Estimates from a network trained on simulations for possibly hypothetical materials (not calculations):

ML-r2SCAN+rVV10 run on Sr(OH)Cl·4H2O in P-1, no. 2 finished: effective mass of a hole (m*h) = 9.2 mₑ
ML-DFT-r2SCAN run on Nb2Ta2Y3EuO16 in P4mm, no. 99 finished: effective mass of a hole (m*h) = 3.08 mₑ